Surrogate-model predictions

Zr₃Te (100) covered by TiAlN₂ (001) [rock salt (100)]
functional: ML-estimated r²SCAN+rVV10
work of separation: 2.37 J/m²

rhombohedral CuAlO₂ (01-12) covered by SrHfO₃ (010)
functional: ML-estimated r²SCAN+rVV10
work of separation: 1.77 J/m²

Dy₂O₃ (110) covered by BaAg₂ (112)
functional: ML-estimated r²SCAN+rVV10
remark: this method failed a lab check: work of separation
work of separation: 1.17 J/m²

ZnF₂ (100)/Al (111) interface
functional: ML-estimated r²SCAN+rVV10
remark: this method has passed no lab check, and failed one on pairs that react
work of separation: 0.95 J/m²

Pm-3m TmAu(110) on Cmcm ZrSi2(021)
functional: ML-estimated r²SCAN+rVV10
work of separation: 2.47 J/m²

Y₂BiO₂ (101) covered by NbIr (101)
functional: ML-estimated r²SCAN+rVV10
work of separation: 1.97 J/m²

Fm-3m CsF(100) on Fd-3m MgRh2O4(100)
functional: ML-estimated r²SCAN+rVV10
work of separation: 1.13 J/m²

TiO₂ (112) (I4₁/amd) covered by NbP (001)
functional: ML-estimated r²SCAN+rVV10
remark: this method failed a lab check: work of separation
work of separation: 2.14 J/m²

V₃B₂ (201) covered by AlB2-type YSi₂ (10-10)
functional: ML-estimated r²SCAN+rVV10
work of separation: 3.38 J/m²

Na₂HgO₂ (110) covered by K₂PtS₂ (001)
functional: ML-estimated r²SCAN+rVV10
work of separation: 0.35 J/m²

NbB₂ (0001) covered by Hf₃Te₂ (001)
functional: ML-estimated r²SCAN+rVV10
work of separation: 2.06 J/m²

Cmc21 Si2N2O(110) on P63mc BeO(0001)A
functional: ML-estimated r²SCAN+rVV10
work of separation: 2.42 J/m²

I-42m Ag2BaGeS4(100) on C2/c PrNbO4(22-1)
functional: ML-estimated r²SCAN+rVV10
work of separation: 0.91 J/m²

HoTl (100) covered by Cu (110)
functional: ML-estimated r²SCAN+rVV10
work of separation: 3.27 J/m²

BaHI (001) covered by PdGe (101)
functional: ML-estimated r²SCAN+rVV10
remark: this method failed a lab check: work of separation
work of separation: 0.34 J/m²

F-43m CdTe(111)B on P63mc BeO(0001)A
functional: ML-estimated r²SCAN+rVV10
work of separation: 0.66 J/m²

Ag₂ZnSnS₄ (001) covered by ZrPtGe (100)
functional: ML-estimated r²SCAN+rVV10
remark: this method failed a lab check: work of separation
work of separation: 3.25 J/m²

LuIr₂ (100) covered by Nb₅N₆ (10-10)
functional: ML-estimated r²SCAN+rVV10
work of separation: 4.28 J/m²

AlB₂ (0001) covered by TiSi (110)
functional: ML-estimated r²SCAN+rVV10
work of separation: 2.75 J/m²

Pm-3m Ni3Si(111) on R-3m Bi2Te2S(0001)
functional: ML-estimated r²SCAN+rVV10
remark: this method failed a lab check: work of separation
work of separation: 1.06 J/m²

W-terminated WC (0001)/Pt (111) interface
functional: ML-estimated r²SCAN+rVV10
remark: this method has passed no lab check, and failed one on pairs that react
work of separation: 5.69 J/m²

TmAu (110) covered by Ta₅Si₃ (211)
functional: ML-estimated r²SCAN+rVV10
work of separation: 2.88 J/m²

NaBiO₃ (0001) covered by TiAl (001)
functional: ML-estimated r²SCAN+rVV10
remark: this method failed a lab check: work of separation
work of separation: 7.97 J/m²

TlBiTe₂ (0001) covered by Cu (111)
functional: ML-estimated r²SCAN+rVV10
remark: this method failed a lab check: work of separation
work of separation: 0.75 J/m²

C2/c LiTa3O8(110) on P2/c InTaO4(010)
functional: ML-estimated r²SCAN+rVV10
work of separation: 0.82 J/m²

Pt (111) covered by LiGa (111)
functional: ML-estimated r²SCAN+rVV10
work of separation: 2.73 J/m²

Cu₂CdSiTe₄ (001) covered by KN₃ (001)
functional: ML-estimated r²SCAN+rVV10
work of separation: 0.37 J/m²

Nb (110) covered by V₃B₂ (100)
functional: ML-estimated r²SCAN+rVV10
work of separation: 5.34 J/m²

Nb(110) on MoB2(01−12) (rhombohedral MoB2 structure)
functional: ML-estimated r²SCAN+rVV10
remark: this method has passed no lab check, and failed one on pairs that react
work of separation: 5.04 J/m²

ZrSi₂ (001) covered by NbB₂ (10-11)
functional: ML-estimated r²SCAN+rVV10
work of separation: 2.59 J/m²

Er₂O₂Se (0001) covered by MoSi₂ (110)
functional: ML-estimated r²SCAN+rVV10
remark: this method failed a lab check: work of separation
work of separation: 1.33 J/m²

Pm-3n V3Sb(110) on Pnma Co2Si(100)
functional: ML-estimated r²SCAN+rVV10
work of separation: 6.01 J/m²